Neither calculated nor measured, every value below is a machine-learned model's estimate of what the named method would find. Some random noise has been added.

Next is Te incorporated on the O sublattice neighboring an interstitial Mn atom in HfSiO4 (I4_1/amd), where estimated DFT-HSE06 puts the binding energy (positive if they attract) (between neutral defects) at 0.0 eV.
The value we adopt for the estimated DFT-HSE06 E_bind (positive = bound) for neutral defects of a substitutional Se impurity at the As site paired with interstitial C in CuAu-type In0.5Ga0.5As (alloy in an ordered configuration) is about 0.3 eV.
The neutral binding energy (referenced to the two isolated neutral defects, positive if pairing is favoured) that estimated DFT-HSE06 assigns to the first-neighbour pair formed by one Fe atom adsorbed on the sheet and substitutional Mg on the Mo site in 1L-MoS$_2$ is 2.9 eV.
For the vacancy–C complex ($\mathrm{Vac_{Sn}}$–$\mathrm{C_{i}}$) in tetragonal SnO, we find the estimated DFT-HSE06 pairing energy (neutral pair from neutral constituents, positive means attraction) to be 1.82 eV.
If you need the neutral complex binding energy for 1L-MoSe$_2$ containing Ta substituting for Mo and a single Ru adatom as nearest neighbours, estimated DFT-HSE06 gives 1.21 eV.
We report the estimated DFT-HSE06 pair binding energy (neutral pair from neutral constituents, > 0 is attractive) for a nearest-neighbor Ti_Ce–Bᵢ pair in ceria (cerium dioxide) (Fm3̄m, #225) as 3.4 eV.
For reference, the estimated DFT-HSE06 pair dissociation energy (energy needed to split the neutral pair into isolated neutral defects) for a pair of adjacent defects in 1L-MoS$_2$ comprising a single Cu adatom and O substituting for S is about 0.7 eV.
The predicted pairing energy (neutral defects, energy cost of separating the pair) for a vacancy–Br defect pair (V_Ga–Br_P) in zinc-blende GaP, using estimated DFT-HSE06, is about 3.72 eV.
The short answer is that the estimated DFT-HSE06 complex binding energy (positive = bound) for neutral defects for an Al interstitial defect next to a B interstitial defect in wurtzite ZnO is -0.34 eV.
Density functional theory with estimated DFT-HSE06 puts the association energy (positive if bound) for neutral defects for the Pt-vacancy pair (Ptᵢ–V_Si) in hafnon (HfSiO₄) at 9.6 eV.
The predicted association energy (energy released on pairing) for neutral pair from neutral constituents for As on P's site next to interstitial Mo in zinc-blende InP (F-43m), using estimated DFT-HSE06, is 0.3 eV.
The estimated DFT-HSE06 result for the association energy (> 0 is attractive) for neutral defects of a vacancy of O next to interstitial Al in rhombohedral LaAlO3 (R-3c) is 1.6 eV.
When the Be_Ga–H_i complex in monoclinic gallium oxide is treated with estimated DFT-HSE06, the complex binding energy (neutral defects, positive if bound) is about 4.1 eV.
The estimated DFT-HSE06 result for the E_bind (neutral pair from neutral constituents, positive = bound) of a C_i-Mg_Al pair in aluminum nitride is 2.3 eV.
